Surrogate-model predictions

| Formula | Method | Remark | Work of separation [J/m²] |
|---|---|---|---|
| tetragonal WB (001)/tetragonal LaSF (001) | estimated r2SCAN+rVV10 | this method failed a lab check: work of separation | 0.98 |
| cubic Pt (111)/cubic AlSb (111)B | estimated r2SCAN+rVV10 | this method failed a lab check: work of separation | 3.45 |